{"compound": "NaSbO3/BiYO3 interface, (001) orientation, at the in-plane lattice constant of KTaO3", "method": "an ML model of a dielectric-dependent hybrid + SOC", "remark": "this method failed a lab check", "CBO (second layer − the first layer) [eV]": 2.48}
{"compound": "β-Al1.25In0.5Ga0.25O3/β-Al0.75Ga1.25O3 on β-Al1.25Ga0.75O3(001)", "method": "an ML model of a dielectric-dependent hybrid + SOC", "remark": "this method failed a lab check", "CBO (second layer − the first layer) [eV]": 0.36}
{"compound": "Y0.5Bi0.5Al0.75Sc0.25O3/KTaO3 on SrHf0.25Sn0.75O3(001)", "method": "an ML model of a dielectric-dependent hybrid + SOC", "remark": "this method failed a lab check", "CBO (second layer − the first layer) [eV]": -1.03}
{"compound": "AgNbO3/CaZrO3 interface, (001) orientation, at the in-plane lattice constant of La0.5Y0.5ScO3", "method": "an ML model of a dielectric-dependent hybrid + SOC", "remark": "this method failed a lab check", "CBO (second layer − the first layer) [eV]": 2.69}
{"compound": "SrZr0.75Sn0.25O3/Ba0.5Sr0.5HfO3 interface, (001) orientation, at the in-plane lattice constant of Ba0.5Pb0.5TiO3", "method": "an ML model of a dielectric-dependent hybrid + SOC", "remark": "this method failed a lab check", "CBO (second layer − the first layer) [eV]": -0.29}
{"compound": "NaTa0.5Nb0.5O3/CaSnO3 on SrTiO3(001)", "method": "an ML model of a dielectric-dependent hybrid + SOC", "remark": "this method failed a lab check", "CBO (second layer − the first layer) [eV]": 0.74}
{"compound": "KNb0.5Sb0.5O3/Ba0.5Pb0.5Sn0.25Ti0.75O3 interface, (001) orientation, at the in-plane lattice constant of Sr0.5Pb0.5SnO3", "method": "an ML model of a dielectric-dependent hybrid + SOC", "remark": "this method failed a lab check", "CBO (second layer − the first layer) [eV]": -0.62}
{"compound": "CaSnO3/Sr0.5Pb0.5ZrO3 on K0.5Ag0.5NbO3(001)", "method": "an ML model of a dielectric-dependent hybrid + SOC", "remark": "this method failed a lab check", "CBO (second layer − the first layer) [eV]": 0.94}
{"compound": "K0.5Na0.5Ta0.5Nb0.5O3/LaGaO3 interface, (001) orientation, at the in-plane lattice constant of NaNbO3", "method": "an ML model of a dielectric-dependent hybrid + SOC", "remark": "this method failed a lab check", "CBO (second layer − the first layer) [eV]": 2.33}
{"compound": "β-AlIn0.25Ga0.75O3/β-Al1.5Ga0.5O3 interface, (010) orientation, at the in-plane lattice constant of β-Al0.25Ga1.75O3", "method": "an ML model of a dielectric-dependent hybrid + SOC", "remark": "this method failed a lab check", "CBO (second layer − the first layer) [eV]": 0.89}
{"compound": "β-Y0.75Lu0.25CrO3/β-Al0.25In0.25Ga1.5O3 interface, (010) orientation, at the in-plane lattice constant of β-Al0.5Ga1.5O3", "method": "an ML model of a dielectric-dependent hybrid + SOC", "remark": "this method failed a lab check", "CBO (second layer − the first layer) [eV]": -0.53}
{"compound": "LaScO3/SrZr0.5Sn0.5O3 interface, (001) orientation, at the in-plane lattice constant of SrTiO3", "method": "an ML model of a dielectric-dependent hybrid + SOC", "remark": "this method failed a lab check", "CBO (second layer − the first layer) [eV]": -0.01}